A fitted model's guesses for real and hypothetical materials.

Task: estimate the ML-r²SCAN result for a neutral Cu vacancy in Cu2BeGeS4 (C2/m) (Cu-rich).
Answer: ΔE_f 0.45 eV

Q: What does ML-r²SCAN give for a neutral Ca monovacancy (VCa) in Al₄NiCa (Cmcm) (Ca-rich regime)?
A: The ΔE_f is 2.72 eV.